Estimates, from a fitted model

The ML-estimated band gap of Sr1.88Nb1.5Sb13.5O32 is on the order of 2.83 eV.
The ML-estimated band gap of Ag1.64Cu0.41Mn0.98Sn0.99Se4 is on the order of 1.12 eV.